Surrogate-model predictions

Calculations on Pnma Pt3Ge2(001) on P42/nmc ZrO2(101) with estimated r²SCAN+rVV10 (remark: this method failed a lab check: work of separation) yield a work of separation W$_{sep}$ of 0.65 J/m^2.
Calculations on β-Mn-type Mo$_3$Al$_2$C(110) on a cubic Ag$_2$O(110) substrate with estimated r²SCAN+rVV10 (remark: this method failed a lab check: work of separation) yield a work of separation W$_{sep}$ of 3.97 J/m^2.
With estimated r²SCAN+rVV10, we obtain for body-centered cubic V(110) on a rhombohedral RbLuSe$_2$(10$\bar{1}$4) substrate (remark: this method failed a lab check: work of separation) a work of separation W$_{sep}$ of 1.38 J/m^2.
With estimated r²SCAN+rVV10, we obtain for cubic InSb(110) on a monoclinic Cu$_2$GeSe$_3$(010) substrate a work of separation W$_{sep}$ of 0.58 J/m^2.
With estimated r²SCAN+rVV10, we obtain for B3 BeTe(111)B on a cubic Na$_2$Se(111) substrate a work of separation W$_{sep}$ of 0.65 J/m^2.
With estimated r²SCAN+rVV10, we obtain for a Pt(001)/AlN(11$\bar{2}$0) (wurtzite structure) stack (remark: this method failed its lab check) a work of separation W$_{sep}$ of 2.77 J/m^2.
Calculations on a CuAu(101)/Ca-terminated CaZrO$_3$(010) (orthorhombic perovskite structure) stack with estimated r²SCAN+rVV10 (remark: this method failed a lab check: a work of adhesion's change between two substrates) yield a work of separation W$_{sep}$ of 1.02 J/m^2.
With estimated r²SCAN+rVV10, we obtain for Fm-3m Pd(100) on Im-3m Ir3Ge7(100) a work of separation W$_{sep}$ of 3.72 J/m^2.
With estimated r²SCAN+rVV10, we obtain for δ-TaNi$_3$(001) on a tetragonal BiOI(001) substrate (remark: this method failed a lab check: work of separation) a work of separation W$_{sep}$ of 0.83 J/m^2.
Calculations on Pnma PtSi(011) on P42/mnm FeF2(101) with estimated r²SCAN+rVV10 (remark: this method failed a lab check: work of separation) yield a work of separation W$_{sep}$ of 1.16 J/m^2.
Calculations on Im-3m W(100) on I4/mcm Ir3Si(001) with estimated r²SCAN+rVV10 yield a work of separation W$_{sep}$ of 6.16 J/m^2.
Calculations on orthorhombic Sr$_2$Nb$_2$O$_7$(010) on a cubic ThO$_2$(110) substrate with estimated r²SCAN+rVV10 yield a work of separation W$_{sep}$ of 1.79 J/m^2.
With estimated r²SCAN+rVV10, we obtain for hexagonal Pt$_2$B(0001) on a rhombohedral KErS$_2$(0001) substrate (remark: this method failed a lab check: work of separation) a work of separation W$_{sep}$ of 0.48 J/m^2.
Calculations on hexagonal NbSe$_2$(0001) on a cubic FeNi$_3$(110) substrate with estimated r²SCAN+rVV10 yield a work of separation W$_{sep}$ of 1.93 J/m^2.
With estimated r²SCAN+rVV10, we obtain for cubic VN(100) on a body-centered cubic W(110) substrate a work of separation W$_{sep}$ of 3 J/m^2.
Calculations on Cu3Au-type NbIr$_3$(111) on a rhombohedral MgB$_9$N(0001) substrate with estimated r²SCAN+rVV10 (remark: this method failed a lab check: work of separation) yield a work of separation W$_{sep}$ of 5.52 J/m^2.
Calculations on Pm-3m TiTc(100) on Fm-3m Cu(100) with estimated r²SCAN+rVV10 yield a work of separation W$_{sep}$ of 3.49 J/m^2.
Calculations on orthorhombic Si$_2$N$_2$O(110) on a monoclinic InTaO$_4$(010) substrate with estimated r²SCAN+rVV10 yield a work of separation W$_{sep}$ of 2.68 J/m^2.
With estimated r²SCAN+rVV10, we obtain for Pm-3m MgPd(111) on Pm-3n Nb3Sn(111) a work of separation W$_{sep}$ of 3.68 J/m^2.
With estimated r²SCAN+rVV10, we obtain for Pm-3m TiRe(111) on Pm-3n Nb3Au(100) a work of separation W$_{sep}$ of 5.66 J/m^2.
With estimated r²SCAN+rVV10, we obtain for cubic Fe$_4$N(111) on a rhombohedral Cs$_2$O(0001) substrate (remark: this method failed a lab check: work of separation) a work of separation W$_{sep}$ of 0.54 J/m^2.
Calculations on P42/mnm ZnF2(101) on P2/c ZnWO4(110) with estimated r²SCAN+rVV10 yield a work of separation W$_{sep}$ of 0.9 J/m^2.
Calculations on B2 HoHg(111) on a corundum-type Mg$_4$Nb$_2$O$_9$(0001) substrate with estimated r²SCAN+rVV10 (remark: this method failed a lab check: work of separation) yield a work of separation W$_{sep}$ of 2.21 J/m^2.
With estimated r²SCAN+rVV10, we obtain for tetragonal SnO$_2$(100) on a cubic BP(110) substrate a work of separation W$_{sep}$ of 3.92 J/m^2.
Calculations on rhombohedral Bi$_2$Te$_2$S(0001) on a hexagonal Sc$_2$O$_2$S(0001) substrate with estimated r²SCAN+rVV10 yield a work of separation W$_{sep}$ of 0.23 J/m^2.
Calculations on orthorhombic Ti$_6$Ge$_5$(011) on a cubic CoGa(110) substrate with estimated r²SCAN+rVV10 yield a work of separation W$_{sep}$ of 3.24 J/m^2.
Calculations on layered perovskite Ca$_3$Ti$_2$O$_7$(100) on an orthorhombic MoO$_3$(100) substrate with estimated r²SCAN+rVV10 yield a work of separation W$_{sep}$ of 0.63 J/m^2.
With estimated r²SCAN+rVV10, we obtain for tetragonal AlInP$_2$(100) [zincblende (110)] on a hexagonal AgCoO$_2$(10$\bar{1}$0) substrate a work of separation W$_{sep}$ of 1.46 J/m^2.
Calculations on tetragonal Pt$_3$Ge(112) on a monoclinic LaTaO$_4$(001) substrate with estimated r²SCAN+rVV10 (remark: this method failed a lab check: work of separation) yield a work of separation W$_{sep}$ of 1.27 J/m^2.
Calculations on tetragonal CuGaSe$_2$(110) on a tetragonal ZnGeP$_2$(101) substrate with estimated r²SCAN+rVV10 yield a work of separation W$_{sep}$ of 0.75 J/m^2.
With estimated r²SCAN+rVV10, we obtain for Cmcm TiSi2(010) on R-3m Bi2Se3(0001) (remark: this method failed a lab check: work of separation) a work of separation W$_{sep}$ of 1.32 J/m^2.
Calculations on Pm-3m YMg(100) on I-4 ZnAl2Te4(100) with estimated r²SCAN+rVV10 (remark: this method failed a lab check: work of separation) yield a work of separation W$_{sep}$ of 1.82 J/m^2.